Values estimated by a neural network for materials that may not exist (not simulated directly):

Within ML-r2SCAN+rVV10, the MgCO3(10−14) (calcite structure)–Na(110) interface (remark: this method failed a lab check) is found to have a work of separation of 0.32 J/m².
Within ML-r2SCAN+U, triclinic Ba2CoNpO6 in P1, No. 1 is found to have a hole mass of 5.3 m_e.
monoclinic Ho2TiO5 in C2/c, No. 15 was studied in ML-r2SCAN+U (remark: without LO-TO splitting), where its top optical phonon equals 792 cm⁻¹.
Fm-3m CsF(110) on Pm-3m CsBr(110) was studied in ML-r2SCAN+rVV10 with HSE06 band edges, where its valence offset (film less substrate) equals -1.36 eV.
Within ML-HSE06, SrCeZrS4O17 in Imm2 is found to have an estimated band gap of 2.73 eV.
the InGaSb2–a-Si0.8Nb0.2O2.1 interface was studied in ML-r2SCAN with hybrid band edges (remark: a learned potential made the glass; this method failed a lab check), where its electron barrier equals 2.92 eV.
Within ML-r2SCAN+rVV10, the (001) surface plane of triclinic Be3(AsSe4)(AsO4) in P-1, No. 2 is found to have an ionization potential of 5.83 eV.
Within ML-r2SCAN+rVV10 with HSE06 band edges, a tetragonal Bi2OS2(001)/anti-K2NiF4-type Ca4P2O(110) heterostructure is found to have a valence offset (film less substrate) of -1.15 eV.
trigonal PtS2(0001)/cubic Li2Te(110) was studied in ML-r2SCAN+rVV10 (remark: this method failed a lab check), where its work of separation equals 0.23 J/m².
a cubic SrF2(110)/cubic RuSi(100) heterostructure was studied in ML-r2SCAN+rVV10 with HSE06 band edges, where its valence offset (film less substrate) equals -5.39 eV.
monoclinic SnIrS in P21/c, No. 14 was studied in ML-r2SCAN (remark: without LO-TO splitting), where its top optical phonon equals 386 cm⁻¹.
Within ML-r2SCAN, ZnInSF5 in Pm-3m is found to have a hole mass of 2.37 m_e.
the monolayer SnS/NiTe2 interface was studied in ML-r2SCAN+rVV10 with HSE06 band edges (remark: this method failed a lab check), where its electron barrier equals 1.24 eV.
An isolated Mn solute atom in Ag was studied in ML-r2SCAN, where its heat of solution from its element equals 0.21 eV.
Within ML-r2SCAN, the (100) surface plane of tetragonal MgAl3SiN5 in I-4, No. 82 is found to have an ionization potential of 4.94 eV.
trigonal NiAl2Se4 in P-3m1, No. 164 was studied in ML-r2SCAN, where its shear modulus equals 18.0 GPa.
Ni(001) on CaWO4(001) (scheelite structure) was studied in ML-r2SCAN+rVV10 (remark: this method failed a lab check), where its work of separation equals 1.10 J/m².
The (001) surface of LaNi7B5 in Pm was studied in ML-r2SCAN, where its surface energy equals 1.83 J/m².
C6H16Br6N4O4Re in P-1 was studied in ML-HSE06, where its estimated band gap equals 2.88 eV.
Al incorporated on the Mg sublattice in tetragonal MgZnSn2As4 in I-4, No. 82 was studied in ML-r2SCAN+rVV10 with HSE06 band edges (remark: further charges may be stable), where its transition level above valence band (+1/0) equals 0.96 eV.
Within ML-r2SCAN+rVV10 with HSE06 band edges, N incorporated on the Te sublattice in rhombohedral CdAlSbTe in R3m, No. 160 (remark: further charges may be stable) is found to have a transition level above valence band (0/-1) of 0.03 eV.
Within ML-r2SCAN, tetragonal Fe4GeO8 in I4/mcm, No. 140 (remark: without LO-TO splitting) is found to have a top optical phonon of 785 cm⁻¹.
Na(110) on MgF2(101) (rutile structure) was studied in ML-r2SCAN+rVV10 with HSE06 band edges, where its electron barrier equals 1.58 eV.
A neutral Sn vacancy in Na4SnGeS6 in P-1 (Sn-rich) was studied in ML-r2SCAN+rVV10, where its defect formation energy equals 2.97 eV.
The (001) surface plane of orthorhombic Sr3Pd4 in Immm, No. 71 was studied in an ML model of the study of adsorption in HSE06 (starting from r2SCAN's structures), where its adsorption energy of O by HSE06 equals -0.15 eV.
The (0001) surface plane of rhombohedral Cr3SnGe in R-3m, No. 166 was studied in ML-r2SCAN, where its surface energy equals 0.95 J/m².
orthorhombic Ca2Bi2Sn2O9 in Pbcn, No. 60 was studied in ML-r2SCAN, where its estimated band gap equals 3.24 eV.
Within ML-r2SCAN+U+rVV10, MnZr2Cl10 in P-1 is found to have an energy of formation of -1.97 eV per atom.
The (01-12) surface of PbCu2SiS4 in P3221 (from the bulk band edges) was studied in ML-HSE06, where its ionization potential equals 5.87 eV.
Within ML-r2SCAN+rVV10 with HSE06 band edges, a 1:2 ordered perovskite Ba3MgNb2O9(11-20)/cubic Si(111) heterostructure is found to have a valence offset (film less substrate) of -3.50 eV.
the AlxGa1−xAs (x = 0.4375)–Ge heterointerface on a (001) In0.0625Ga0.9375As substrate was studied in ML-HSE06 + spin-orbit coupling (remark: this method failed a lab check), where its hole barrier from the first layer into the second equals -0.84 eV.
An As vacancy defect in tetragonal Si11As4 in P-4m2, No. 115 was studied in ML-DD-RSH-CAM (remark: further charges may be stable), where its transition level above valence band (+1/0) equals 0.31 eV.